# ML estimates for real and hypothetical materials

## amorphous Sn48W37Fe15 oxide
ML-r2SCAN+rVV10 results
remark: a learned potential made the glass
density: 6.17 g/cm³

## CoFeAlO4 (space group P4122, No. 91), at 300 K
ML-r2SCAN+U results
isotopically pure κ_ph: 19.3 W/(m K)

## Ca2Lu2V3Bi6O20 (space group R3m)
ML-r2SCAN+U and HSE06 results
ε_s: 34.6

## CaZr4Mo2P3 (space group P-3m1, No. 164)
ML-r²SCAN results
B_0: 122 GPa

## NiAl(110) deposited on CaWO4(001)
ML-r2SCAN+rVV10 results
remark: this method failed a lab check
interface separation energy: 0.51 J m⁻²

## AuTi on amorphous SiO2
ML-r²SCAN results
remark: a learned potential made the glass; this method failed a lab check
effective work function: 4.13 eV

## CeIrW2 (1 3 0) (space group Cmcm, No. 63)
ML-r²SCAN results
E_vac − E_F: 3.65 eV

## Tl4La3CeS8 (space group R-3m), temperature: 300
ML-r2SCAN+rVV10 results
isotopically pure average lattice thermal conductivity at 300 K (r2SCAN, BTE): 1.12 W/(m K)

## amorphous SiO2/HfO2 interface modified by an oxide layer of 75 at.% Sr and 25 at.% Te on a cation basis
ML-r²SCAN results
remark: a learned potential made the glass; this method failed a lab check; the HfO2 is largely crystalline
threshold voltage shift: -1.024 V

## junction between CdxMg1−xS (x = 0.75) and In0.875Ga0.125As0.3125P0.6875 grown on InP(110)
ML-HSE06 + SOC results
remark: this method failed a lab check
valence band step from In0.875Ga0.125As0.3125P0.6875 to Cd0.75Mg0.25S: -1.32 eV

## amorphous Ge-Sb-Ga (30 at.% Sb and 16 at.% Ga, balance Ge)
ML-r2SCAN+D3 results
remark: a learned potential made the glass
energy of formation: -0.13 eV per atom

## Ca2BaLaCl4 (space group Pm, No. 6)
ML-r²SCAN results
shear modulus G: 15.3 GPa

## amorphous In0.7Al0.3O0.91N0.39 on GaN
ML-r2SCAN with hybrid band edges results
remark: a learned potential made the glass; this method failed a lab check
conduction band step from GaN to In0.7Al0.3O0.91N0.39: -1.10 eV

## IrTe2/monolayer ZrS2 contact
ML-r2SCAN+rVV10 results
energy per unit area to separate the interface into unrelaxed slabs: 0.28 J m⁻²

## LiBr(100) with a SrCu2O2(100) overlayer
ML-r2SCAN+rVV10 with HSE06 band edges results
valence band step from LiBr to SrCu2O2: 1.72 eV

## AlSiS3 (space group P-31m, No. 162), neutral S vacancy (V_S), S-rich
ML-HSE06+D3 results
ΔE_f: 2.79 eV

## GeSb2Br2 (space group P-3m1, No. 164), Cu interstitial (Cu_i)
an ML model of the study of a defect (r2SCAN+rVV10, against HSE06's band edges) results
remark: further charges may be stable
defect formation energy E_f (E_F at midgap, most favorable chemical potentials): 0.93 eV

## Ba3Sc3Cu2NiF24 (space group C2/c, No. 15)
ML-r²SCAN results
ΔE_f: -3.31 eV per atom

## BaPdPtAl (space group R3m, No. 160)
ML-r²SCAN results
room-temperature resistivity: 16.5 μΩ·cm

## Sr2Rh3Te3 (0 1 7) (space group Immm, No. 71)
ML-r²SCAN results
E_surf: 0.58 J m⁻²

## MgRhAs (space group Pnma), (101) surface
ML-r²SCAN results
E_vac − E_F: 3.72 eV

## La5Y6Ni6As6 (1 0 0) (space group I41/amd, No. 141)
ML-r2SCAN+rVV10 results
E_surf: 1.23 J m⁻²

## Mo2N deposited on BeTe(110)
ML-r²SCAN results
interfacial energy: 1.30 J m⁻²

## Pb2CdS3 (space group P21/m, No. 11), temperature: 300
ML-r2SCAN+rVV10 results
isotopically pure average lattice thermal conductivity at 300 K (r2SCAN, BTE): 1.05 W/(m K)